# Predictions of a model fitted to DFT for known or invented materials

formula & symmetry & system & theory & remark & result \\
\hline
Sr2AlGeP & P21/m & Na on Sr's site, in the growth that favours it most & ML-r2SCAN+rVV10 with HSE06 band edges & further charges may be stable & formation energy with Fermi level in mid gap 1.2 eV \\
BaSbO$_{2}$F & Cmcm & barium-on-antimony antisite defect (Ba$_\text{Sb}$), at the allowed chemical potentials that minimize its formation energy & ML-r2SCAN with HSE06 band edges & further charges may be stable & formation energy with Fermi level in mid gap 1.5 eV \\
Sb$_{2}$Te$_{3}$ & C2/m & bromine substitutional on tellurium (Br$_\text{Te}$), at the allowed chemical potentials that minimize its formation energy & ML-r2SCAN+rVV10 with HSE06 band edges & further charges may be stable & formation energy with Fermi level in mid gap 0.5 eV \\
Be$_{4}$TeSe$_{3}$ & R3m & nitrogen substitutional on selenium (N$_\text{Se}$), at the allowed chemical potentials that minimize its formation energy & ML-r2SCAN+rVV10 with HSE06 band edges & further charges may be stable & formation energy with Fermi level in mid gap 1.0 eV \\
KLiSi2O5 & P21 & interstitial Co & an ML model of the study of a defect (r2SCAN, against HSE06's band edges) & further charges may be stable & defect's formation energy in mid-gap, under the growth that favours it 2.3 eV \\
Sr$_{5}$Sb$_{2}$O$_{2}$ & Ima2 & phosphorus substitutional on oxygen (P$_\text{O}$) & an ML model of the study of a defect (r2SCAN+rVV10, against HSE06's band edges, with one trapped carrier's self-interaction removed) & further charges may be stable & defect's formation energy in mid-gap, under the growth that favours it 0.9 eV \\
Ge7Si25 & P1 & Sb on Ge's site, in the growth that favours it most & ML-r2SCAN with HSE06 band edges & further charges may be stable & formation energy with Fermi level in mid gap 0.7 eV \\
Al$_{4}$SnO$_{7}$ & Pmn2$_{1}$ & nitrogen substitutional on oxygen (N$_\text{O}$), at the allowed chemical potentials that minimize its formation energy & ML-r2SCAN with HSE06 band edges & further charges may be stable & formation energy with Fermi level in mid gap 2.4 eV \\
CdTiO$_{3}$ & Pmc2$_{1}$ & interstitial fluorine (F$_\text{i}$), at the allowed chemical potentials that minimize its formation energy & ML-r2SCAN with HSE06 band edges & further charges may be stable & formation energy with Fermi level in mid gap 2.5 eV \\
Hf$_{2}$Ti$_{4}$Zn$_{3}$O$_{15}$ & P$\bar{3}$1m & gallium substitutional on hafnium (Ga$_\text{Hf}$), at the allowed chemical potentials that minimize its formation energy & ML-r2SCAN with HSE06 band edges & further charges may be stable & formation energy with Fermi level in mid gap 0.8 eV \\
Si$_{3}$P$_{4}$ & P$\bar{4}$3m & zirconium substitutional on phosphorus (Zr$_\text{P}$), at the allowed chemical potentials that minimize its formation energy & ML-r2SCAN with HSE06 band edges & further charges may be stable & formation energy with Fermi level in mid gap 3.3 eV \\
SrO & Fm$\bar{3}$m & strontium self-interstitial (Sr$_\text{i}$) & an ML model of the study of a defect (r2SCAN, against HSE06's band edges) & further charges may be stable & defect's formation energy in mid-gap, under the growth that favours it 3.9 eV \\
RePN$_{4}$ & P2$_{1}$ & nitrogen-on-phosphorus antisite defect (N$_\text{P}$), at the allowed chemical potentials that minimize its formation energy & ML-r2SCAN with HSE06 band edges & further charges may be stable & formation energy with Fermi level in mid gap 5.7 eV \\
Mg$_{5}$Se$_{4}$S & Immm & terbium substitutional on magnesium (Tb$_\text{Mg}$), at the allowed chemical potentials that minimize its formation energy & ML-r2SCAN with HSE06 band edges & further charges may be stable & formation energy with Fermi level in mid gap -0.6 eV \\
Fe$_{3}$SbO$_{7}$ & P$\bar{1}$ & antimony monovacancy (V$_\text{Sb}$), at the allowed chemical potentials that minimize its formation energy & ML-r2SCAN with HSE06 band edges & further charges may be stable & formation energy with Fermi level in mid gap 6.3 eV \\
CuIn$_{2}$PS$_{2}$ & I$\bar{4}$m2 & calcium substitutional on indium (Ca$_\text{In}$), at the allowed chemical potentials that minimize its formation energy & ML-r2SCAN with HSE06 band edges & further charges may be stable & formation energy with Fermi level in mid gap 1.8 eV \\
ScSbTe$_{3}$ & Pnma & strontium substitutional on antimony (Sr$_\text{Sb}$), at the allowed chemical potentials that minimize its formation energy & ML-r2SCAN+rVV10 with HSE06 band edges & further charges may be stable & formation energy with Fermi level in mid gap 0.3 eV \\
Ag2BeSiS4 & I-4 & Si on Be's site, in the growth that favours it most & ML-r2SCAN with HSE06 band edges & further charges may be stable & formation energy with Fermi level in mid gap 2.2 eV \\
BaZn$_{3}$Se$_{4}$ & P3$_{1}$21 & interstitial hydrogen (H$_\text{i}$) & an ML model of the study of a defect (r2SCAN+rVV10, against HSE06's band edges) & further charges may be stable & defect's formation energy in mid-gap, under the growth that favours it 1.8 eV \\
CsAg5Te3 & P42/mnm & I on Te's site, in the growth that favours it most & ML-r2SCAN+rVV10 with HSE06 band edges & further charges may be stable & formation energy with Fermi level in mid gap 0.8 eV \\
Ag$_{3}$Sn$_{2}$Ge$_{3}$Ga$_{6}$ & I$\bar{4}$3m & interstitial hydrogen (H$_\text{i}$) & an ML model of the study of a defect (r2SCAN, against HSE06's band edges) & further charges may be stable & defect's formation energy in mid-gap, under the growth that favours it 1.4 eV \\
Lu$_{2}$Ge$_{2}$O$_{7}$ & Fd$\bar{3}$m & cerium substitutional on lutetium (Ce$_\text{Lu}$), at the allowed chemical potentials that minimize its formation energy & ML-r2SCAN with HSE06 band edges & further charges may be stable & formation energy with Fermi level in mid gap 0.2 eV \\
Ca$_{2}$Hf$_{3}$O$_{8}$ & C2/m & interstitial hydrogen (H$_\text{i}$) & an ML model of the study of a defect (r2SCAN, against HSE06's band edges) & further charges may be stable & defect's formation energy in mid-gap, under the growth that favours it 0.6 eV \\
Sr$_{2}$InVO$_{6}$ & P2$_{1}$/c & strontium monovacancy (v$_\text{Sr}$), at the allowed chemical potentials that minimize its formation energy & ML-r2SCAN with HSE06 band edges & further charges may be stable & formation energy with Fermi level in mid gap 2.6 eV \\
SrLa2O4 & Fd-3m & interstitial H, in the growth that favours it most & ML-r2SCAN with HSE06 band edges & further charges may be stable & formation energy with Fermi level in mid gap 0.7 eV \\
YP$_{5}$ & P2$_{1}$/m & germanium substitutional on phosphorus (Ge$_\text{P}$), at the allowed chemical potentials that minimize its formation energy & ML-r2SCAN with HSE06 band edges & further charges may be stable & formation energy with Fermi level in mid gap 1.1 eV \\
Li$_{8}$As$_{2}$Te & Immm & interstitial zinc (Zn$_\text{i}$) & an ML model of the study of a defect (r2SCAN+rVV10, against HSE06's band edges) & further charges may be stable & defect's formation energy in mid-gap, under the growth that favours it 2.1 eV \\
SrSb6O4(PO4)4 & P-1 & Sr on Sb's site, in the growth that favours it most & ML-r2SCAN with HSE06 band edges & further charges may be stable & formation energy with Fermi level in mid gap 0.6 eV \\
CaH2 & Pnma & La on Ca's site, in the growth that favours it most & ML-r2SCAN with HSE06 band edges & further charges may be stable & formation energy with Fermi level in mid gap -0.5 eV \\
B$_{2}$AsP & I$\bar{4}$2d & oxygen substitutional on arsenic (O$_\text{As}$) & an ML model of the study of a defect (r2SCAN, against HSE06's band edges) & further charges may be stable & defect's formation energy in mid-gap, under the growth that favours it 4.8 eV \\
Bi$_{12}$SnO$_{20}$ & I23 & indium substitutional on bismuth (In$_\text{Bi}$), at the allowed chemical potentials that minimize its formation energy & ML-r2SCAN with HSE06 band edges & further charges may be stable & formation energy with Fermi level in mid gap 1.0 eV \\
GeC & F$\bar{4}$3m & boron substitutional on carbon (B$_\text{C}$), at the allowed chemical potentials that minimize its formation energy & ML-r2SCAN with HSE06 band edges & further charges may be stable & formation energy with Fermi level in mid gap 1.3 eV \\